At the ML-DFT-r2SCAN level, Sr2ZnO3 (Cmce, no. 64) shows a Tr(κ_L)/3 of the isotopically pure material at 300 K (BTE, r2SCAN functional) of 3.4 W/m·K.
According to ML-DFT-r2SCAN, Ba2Hf (R-3m, no. 166) has an intraband plasma energy at the r2SCAN level of 2.14 eV.
At the ML-HSE06+SOC level, a GaP/In0.0625Ga0.9375As0.625Sb0.375 heterostructure grown on GaP(001) (remark: this method failed a lab check) shows an E_c(In0.0625Ga0.9375As0.625Sb0.375) - E_c(GaP) of -0.27 eV.
At the ML-DFT-r2SCAN level, CeThTi6O16 (Cc) shows a r2SCAN high-frequency relative permittivity of 5.92.
According to ML-r2SCAN+rVV10, NaBr (100) on CaCd2As2 (0001), coincidence cell 2 (remark: this method failed a lab check) has an interface separation energy of 0.41 J/m^2.
At the ML-DFT-r2SCAN level, BaSc2SnPd4Rh (P213) shows a G-modulus of 27.4 GPa.
According to ML-r2SCAN, quasi-harmonic to first order, olivine-type lithium lutetium silicate has a r2SCAN-calculated average linear thermal expansivity at T = 300 K of 11.0 ×10⁻⁶ K⁻¹.
At the ML-DFT-r2SCAN level, amorphous SiO2/HfO2 with an oxide layer of 75% Mo and 25% Ca (remark: a learned potential made the glass; this method failed a lab check; the HfO2 is largely crystalline) shows a threshold-voltage change (ΔV_TH) of -0.419 V.
At the ML-DFT-r2SCAN level, RaZrV2O8 (C2/m, no. 12) shows an incompressibility of 47.5 GPa.
According to ML-r2SCAN+rVV10, Cs4KLa8Tl3Se16 (P1, no. 1) has a conduction-band effective mass of 1.40 mₑ.
According to ML-r2SCAN+U and HSE06, La2ScVO6 (P21/c, no. 14) has an ε_inf of 4.57.
At the ML-DFT-r2SCAN level, Y6Pd2Hg (Immm, no. 71) shows an incompressibility of 61 GPa.
At the ML-r2SCAN with HSE06 band edges level, Mg2Au on InAlP2 (110) (remark: this method failed a lab check) shows an n-SBH of 1.09 eV.
At the ML-DFT-r2SCAN level, OsSn on amorphous SiO2 (remark: a learned potential made the glass) shows an unrelaxed work of adhesion of 0.04 J/m^2.
According to ML-DFT-r2SCAN, the a-SiO2/a-HfO2 interface with Na–Al oxide interlayer (cation ratio 75:25) (remark: a learned potential made the glass; this method failed a lab check; the HfO2 is largely crystalline) has a threshold-voltage change (ΔV_TH) of -1.206 V.
According to ML-r2SCAN+rVV10, Cs5InSe4 (Pmn21, no. 31) has a Tr(κ_L)/3 of the isotopically pure material at 300 K (BTE, r2SCAN functional) of 0.285 W/m·K.
At the ML-r2SCAN+rVV10 level, the (Pd_Te + Te_Pd) defect complex in TmTe28Pd24 (R-3m, no. 166) (charge: 0) shows a formation energy of a pair of neighbouring anti-site defects of 2.07 eV.
At the ML-r2SCAN+rVV10 level, Si-Ge-O glass (cation ratio Si:Ge = 74:26) (remark: a learned potential made the glass) shows an elastic modulus of 61 GPa.
According to ML-DFT-r2SCAN, the (20-1) surface of Ca3PtAg3 (C2/m) has an electron work function of 2.79 eV.
At the ML-r2SCAN+rVV10 with HSE06 band edges level, a film of YSi (111) on AlP (110) (remark: this method failed a lab check) shows an n-SBH of 0.65 eV.
According to ML-DFT-r2SCAN, a MoAl electrode on amorphous Al2O3 (remark: a learned potential made the glass) has an unrelaxed work of adhesion of 1.59 J/m^2.
According to ML-DFT-r2SCAN, LaYIr2Ge4 (Immm, no. 71) has a plasma energy of 3.09 eV.
According to ML-DFT-r2SCAN, a (2-1-13)-oriented BaH36C24S13 surface (R-3, no. 148) (from the bulk band edges) has an ionization potential (IP) of 5.00 eV.
At the ML-r2SCAN+rVV10 with HSE06 band edges level, P63/mmc Pt2Si3(0001) on Pm-3m SrTiO3(100) (remark: this method failed a lab check) shows an n-SBH of 0.22 eV.